Approximate values from a learned model for materials that may not exist

When the (0001) La₁₂Sn₃TcO₂₄ surface (R3̄) (from the bulk band edges) is calculated with ML-DFT-HSE06, the ionization potential is 4.31 eV.
We ran ML-r2SCAN+rVV10 on Tl₂₀At₃I₉Br₈ (C2/m) (remark: without LO-TO splitting) and found that its top zone-centre optical mode is 119 cm-1.
When a Cu₃Se₂/Si(001) Schottky contact, with interfacial Li is calculated with ML-DFT-r2SCAN, the interfacial energy γ is 0.17 J/m2.
When LaYN2 (Pnma) is calculated with ML-DFT-r2SCAN, the shear modulus μ is 55 GPa.
We ran ML-DFT-r2SCAN on Ta₂Nb₆As₉P₆S₄ (Pnma) and found that its enthalpy of formation is -0.72 eV atom⁻¹.
We ran ML-DFT-r2SCAN on La₄OsSi₅O₁₈ (P1) and found that its m_h* is 19.3 m_e.
When PbSnO3/La0.5Y0.5InO3 on Ba0.5Sr0.5Zr0.25Sn0.75O3(001) is calculated with an ML model of a dielectric-dependent hybrid with spin–orbit coupling (remark: this method failed a lab check), the conduction band lineup (La₀.₅Y₀.₅InO₃ measured from PbSnO₃) is 1.28 eV.
When K₂NHS₂O₇ (P2₁/c) is calculated with ML-HSEsol, the total (electronic + ionic) dielectric constant is 5.25.
When Cr₅Si₂O₁₂ (P1̄) is calculated with ML-r2SCAN+U, the shear modulus μ is 87 GPa.
We ran ML-DFT-r2SCAN on KCs₂PS₄ (I4̄2m) and found that its electron effective mass is 0.82 m_e.
We ran ML-DFT-r2SCAN on Na₂VO₂(PO₄) (P3) and found that its electron effective mass is 11.2 m_e.
When Sn(100) on a La₂SiO₅(1̄01) substrate is calculated with ML-r2SCAN+rVV10 (remark: this method failed a lab check), the ideal work of separation is 0.60 J/m2.